## film of Ti2InN(10-10) [P63/mmc] on Ag2ZnSiS4(010) [Pc]
ML-r2SCAN+rVV10 results
remark: this method failed a lab check
work of interfacial separation: 0.9 J/m²

## film of K2MgH4(001) [I4/mmm] on Ge(110) [Fd-3m]
ML-r2SCAN+rVV10 results
remark: this method failed a lab check
work of interfacial separation: 0.3 J/m²

## film of Ba2OTe(001) [P4/nmm] on BaTiO3(110) [P4mm]
ML-r2SCAN+rVV10 results
remark: this method failed a lab check
work of interfacial separation: 0.5 J/m²

## Fm-3m NaBr(100) on C2/m Gd3BiO3(100)
ML-r2SCAN+rVV10 results
remark: this method failed a lab check
work of interfacial separation: 0.5 J/m²

## film of NbTe4(100) [P4/mcc] on Y4C5(100) [Pbam]
ML-r2SCAN+rVV10 results
remark: this method failed a lab check
work of interfacial separation: 1.4 J/m²

## film of In6S7(001) [P21/m] on Ba4Sb2O(001) [I4/mmm]
ML-r2SCAN+rVV10 results
remark: this method failed a lab check
work of interfacial separation: 0.7 J/m²

## film of Sb2Te(0001) [P-3m1] on LaZn5(10-10) [P6/mmm]
ML-r2SCAN+rVV10 results
remark: this method failed a lab check
work of interfacial separation: 1.5 J/m²

## R3m BaTiO3(11-20) on Pnma MoO3(100)
ML-r2SCAN+rVV10 results
remark: this method failed a lab check
work of interfacial separation: 0.4 J/m²

## Fm-3m NaCl(100) on Fm-3m NiO(100)
ML-r2SCAN+rVV10 results
remark: this method failed a lab check
work of interfacial separation: 0.5 J/m²

## film of Ag(110) [Fm-3m] on InVO4(010) [Cmcm]
ML-r2SCAN+rVV10 results
remark: this method failed a lab check
work of interfacial separation: 1.1 J/m²

## film of Ca(111) [Fm-3m] on MoTe2(0001) [P63/mmc]
ML-r2SCAN+rVV10 results
remark: this method failed a lab check
work of interfacial separation: 0.9 J/m²

## film of Zn(0001) [P63/mmc] on BeS(110) [F-43m], lattice match 3
ML-r2SCAN+rVV10 results
remark: this method failed a lab check
work of interfacial separation: 0.3 J/m²

## film of CaCrO4(100) [I41/amd] on Cu2ZnSnS4(001) [I-4]
ML-r2SCAN+rVV10 results
remark: this method failed a lab check
work of interfacial separation: 0.6 J/m²

## film of CaZn2P2(0001) [P-3m1] on SiO2(01-11) [P3221]
ML-r2SCAN+rVV10 results
remark: this method failed a lab check
work of interfacial separation: 1.1 J/m²

## film of Mo2B(101) [I4/mcm] on CdSe(110) [F-43m]
ML-r2SCAN+rVV10 results
remark: this method failed a lab check
work of interfacial separation: 2.0 J/m²

## film of TiB(210) [Pnma] on ZnTe(110) [F-43m]
ML-r2SCAN+rVV10 results
remark: this method failed a lab check
work of interfacial separation: 1.5 J/m²

## film of BaSe3(001) [P-421m] on PrMg2(100) [Fd-3m]
ML-r2SCAN+rVV10 results
remark: this method failed a lab check
work of interfacial separation: 3.0 J/m²

## Fm-3m Co2FeSi(100) on Fm-3m ThO2(110)
ML-r2SCAN+rVV10 results
remark: this method failed a lab check
work of interfacial separation: 1.8 J/m²

## Fd-3m SrPd2(100) on I-4 BPO4(100)
ML-r2SCAN+rVV10 results
remark: this method failed a lab check
work of interfacial separation: 0.9 J/m²

## Fm-3m Pt(100) on Fm-3m LaSb(100)
ML-r2SCAN+rVV10 results
remark: this method failed a lab check
work of interfacial separation: 3.1 J/m²

## film of Ti2AlN(0001) [P63/mmc] on TlF(001) [Pbcm]
ML-r2SCAN+rVV10 results
remark: this method failed a lab check
work of interfacial separation: 2.0 J/m²

## film of AlB2(0001) [P6/mmm] on Ir(111) [Fm-3m]
ML-r2SCAN+rVV10 results
remark: this method failed a lab check
work of interfacial separation: 4.8 J/m²

## film of WC(10-10) [P-6m2] on GeO2(100) [P42/mnm], lattice match 2
ML-r2SCAN+rVV10 results
remark: this method failed a lab check
work of interfacial separation: 1.2 J/m²

## film of MoS2(0001) [P63/mmc] on Co(0001) [P63/mmc]
ML-r2SCAN+rVV10 results
remark: this method failed a lab check
work of interfacial separation: 1.3 J/m²